ML-r²SCAN+rVV10 gives P6H13Cl2NO [P-1] a m$_{h}$ of 6 m₀.
ML-r²SCAN+rVV10 gives Br$_{7}$Rb$_{2}$Sb [I4/mmm] a m$_{h}$ of 1.5 m₀.